Machine-learning estimates, not calculations

Crystal & Symmetry & Case & Functional & Migration barrier [eV] \\
\hline
zinc blende GaP & - & interstitial vanadium diffusion, q = 0 & estimated r²SCAN & 1.12 \\
wurtzite BeO & - & interstitial W (W$_{\mathrm{i}}$) diffusion, q = 0 & estimated r²SCAN & 2.04 \\
zinc blende ZnSe & - & interstitial Si (Si$_{\mathrm{i}}$) diffusion, q = +4 & surrogate r²SCAN & 1.96 \\
GaN & P63mc & Pd migration by the interstitial mechanism, wurtzite, charge +3 & ML-r²SCAN & 1.15 \\
fluorite-type CaF$_2$ & - & Vac$_{\mathrm{F}}$-mediated As$_{\mathrm{F}}$ diffusion, q = -1 & ML-estimated r²SCAN & 2.28 \\
bulk 2H-WSe$_2$ & - & interstitial H (H$_{\mathrm{i}}$) diffusion, q = -1 & estimated HSE06 & 0.98 \\
orthorhombic YF$_3$ & - & interstitial Hf (Hf$_{\mathrm{i}}$) diffusion, q = +2 & ML-predicted r²SCAN & 1.72 \\
fcc Au & - & Vac$_{\mathrm{Au}}$-mediated Zr$_{\mathrm{Au}}$ diffusion & ML-r²SCAN & 0.95 \\